Surrogate-model predictions for possibly hypothetical materials:

[ML-HSE06 + spin-orbit coupling] junction between GaAs0.125Sb0.875 and In0.0625Al0.25Ga0.6875Sb (substrate: In0.25Al0.75As(001)) (remark: this method failed a lab check): hole barrier from the first layer into the second = -0.02 eV